Estimated by a model fitted to DFT

compound, functional, remark, work of separation [J m⁻²]
R-3m Ba3V2O8(0001) grown on Cm ScAl3N4(010) [wurtzite (11-20)], ML-r²SCAN+rVV10, -, 0.8
P42/mnm ZnF2(100) grown on P42/mnm MgSb2O6(100), ML-r²SCAN+rVV10, -, 2.3
Fd-3m SrPd2(110) grown on Pnma Ca3AsN(100), ML-r²SCAN+rVV10, this method failed a lab check: work of separation, 1.6
Pm-3m TmIn3(100) on P63/mmc Ti3Al(10-10), ML-r²SCAN+rVV10, -, 2.9
Pm-3m FeNi3(111) on P-4m2 CdZnTe2(100) [zincblende (110)], ML-r²SCAN+rVV10, this method failed a lab check: work of separation, 1.6
Fm-3m DyH2(111) on P63/mmc Be(0001), ML-r²SCAN+rVV10, -, 2.1
P6/mmm ThNi2(10-11) grown on P-421c Pd4S(001), ML-r²SCAN+rVV10, -, 3.8
Fm-3m LaMg3(100) on P-421m BaTe3(001), ML-r²SCAN+rVV10, this method failed a lab check: work of separation, 2
Im-3m Nb(110) on Fd-3m YIr2(100), ML-r²SCAN+rVV10, -, 4.3
Fm-3m Ca(100) on Pa-3 FeS2(100), ML-r²SCAN+rVV10, this method failed a lab check: work of separation, 3.8
P4/nmm ZrS(001) grown on Im-3m Li(111), ML-r²SCAN+rVV10, -, 0.9
P6/mmm YSi2(11-20) grown on P63/mmc Ti2AlC(0001), ML-r²SCAN+rVV10, -, 3.2
R-3m As(0001) grown on P21/c MoO2(10-1), ML-r²SCAN+rVV10, -, 0.5
Pm-3m SrMg(100) on R-3m NaN3(01-12), ML-r²SCAN+rVV10, this method failed a lab check: work of separation, 0.6
P-3m1 TiS2(0001) grown on C2/m Lu2Si2O7(010), ML-r²SCAN+rVV10, -, 0.5
Pm-3m TmMg(100) grown on C2/m Ga2O3(100), ML-r²SCAN+rVV10, this method failed a lab check: work of separation, 2.1